# Neural-network predictions

| Formula | Symmetry | System | Theory | Remark | Result |
|---|---|---|---|---|---|
| strontium calcium oxide Sr23Ca9O32 | P4/mmm | - | ML-PBEsol | - | bulk modulus 92 GPa |
| a-SiAlYON (20.9 at.% Si, 9.9 at.% Al, 5.9 at.% Y, 58.9 at.% O and 4.4 at.% N) | - | - | an ML model of a learned potential | - | density 2.93 g/cm³ |
| RhTe2 in contact with diamond(111) | - | - | ML-r²SCAN with HSE06 band edges | this method failed a lab check | electron barrier 4.02 eV |
| Mg3Ge3V2O12 | I212121 | - | ML-HSE06 | - | electronic permittivity 3.50 |
| BaLa2(SeO3)4 | P-1 | - | ML-HSE06, on the structure from r²SCANh | - | electronic permittivity in HSE06 3.23 |
| Fe5Pt6Cu | Cmmm | (201) surface | ML-RPBE | - | adsorption energy of N by RPBE 0.33 eV |
| bismuth indium sulfide Bi7InS12 | Pm | Sn_In | ML-HSE06 | further charges may be stable | transition level above valence band (+1/0) 1.41 eV |
| Ce3Mn4Pb4 intermetallic | Immm | (101) facet | ML-RPBE | - | adsorption energy of O by RPBE -2.43 eV |